README: all listed values are machine-learned estimates of what the stated method would give and should not be cited as calculations or measurements. Some random noise has been added.

Density functional theory with ML-r2SCAN puts the segregation energy for an interstitial Sc atom sitting between the NiSi film and the Ge(110) surface (remark: an idealized interface) at -2.7 eV.
In the ML-r2SCAN description of Zn at an interstitial site at the interface that Si(001) forms with amorphous Ba0.8La0.2O1.1 (remark: an idealized interface; a learned potential made the glass), the minimum segregation energy (interface minus semiconductor interior, at the most favourable site) is -1.5 eV.
Based on ML-r2SCAN, the segregation energy (minimum dopant energy over interface sites minus its energy within the semiconductor) for one Ge atom in place of a host Si atom at the buried interface of SrGe-covered Si(110) (remark: an idealized interface) is estimated at -0.2 eV.
Estimated bulk-to-interface transfer energy (dopant energy at the best interface site minus that in the semiconductor) for a substitutional Mg atom at the interface of Si(001) with an overlayer of ZrVSi (relaxed from COD 9008332) (remark: an idealized interface) (ML-r2SCAN): -1.9 eV.
The ML-r2SCAN number for the interface segregation energy (lowest-energy interface site minus semiconductor bulk site) of the TiPt3/Si(110) interface with the Te_Si substitutional defect (remark: an idealized interface) is -2.6 eV.
For reference, the ML-r2SCAN segregation energy for the C_i defect at the Si(001) face beneath a layer of amorphous CaO (remark: an idealized interface; a learned potential made the glass) is -1.1 eV.
The segregation energy obtained with ML-r2SCAN for interstitial O at the ZrSi2/SiGe(001) interface (remark: an idealized interface) is -1.0 eV.
Method: ML-r2SCAN; property: solute segregation energy (energy with the dopant at its preferred interface site less that with it in the semiconductor); structure: an interface between NiSi2 and Si(110) containing one Mo atom in an interstitial position (remark: an idealized interface); value: -2.7 eV.
We report the ML-r2SCAN dopant segregation energy for a single Bi atom replacing Si at the junction of ZrSi (FeB type) and Si(110) (remark: an idealized interface) as about -0.8 eV.
Property: segregation energy (energy change on moving the dopant from inside the semiconductor to its most stable interface site); system: interstitial Cu at the buried interface of Zr5Si3-covered Si(111) (remark: an idealized interface); ML-r2SCAN value: about -1.8 eV.
At the ML-r2SCAN level, the interface segregation energy (lowest-energy interface site minus semiconductor bulk site) for the Ti interstitial at the boundary between Si(111) and a film of Ga (α-gallium) (remark: an idealized interface) is -2.45 eV.
ML-r2SCAN predicts the dopant segregation energy for an extra Cr atom between lattice sites at the Si(111) face beneath a layer of TiPt3 (remark: an idealized interface) to be about -1.5 eV.
ML-r2SCAN predicts the minimum segregation energy (interface minus semiconductor interior, at the most favourable site) for the In_Si substitutional defect where Ca meets Si(110) (remark: an idealized interface) to be -1.17 eV.
At the ML-r2SCAN level, the energy of segregation (dopant at the optimal interface site minus dopant in the semiconductor) for In substituting for Si at the TaNi2Ga/Si(110) interface (remark: an idealized interface) is -1.2 eV.
We report the ML-r2SCAN segregation energy (energy change on moving the dopant from inside the semiconductor to its most stable interface site) for Zn occupying one Si site at the interface of ScSi on Si(111) (remark: an idealized interface) as -1.9 eV.
For the segregation energy (dopant energy at the best interface site minus that inside the semiconductor) of Mn at an interstitial site at the interface of Ge(111) with an overlayer of VSi2 (CrSi2 type) (remark: an idealized interface), ML-r2SCAN yields -3.8 eV.
